Values estimated by a neural network for possibly hypothetical materials (not calculations)

When a native magnesium interstitial in Mg₄SiGe₃N₈ [R3̄, rhombohedral] (Δμ at the growth limit of lowest defect ΔHf) is calculated with ML-r²SCAN with HSE06 band edges (remark: further charges may be stable), the formation energy with Fermi level in mid gap is 3.42 eV.
When Ba₈La₄Co₁₂O₂₇ [C2/m, monoclinic] is calculated with ML-HSE06, the predicted band gap is 2.08 eV.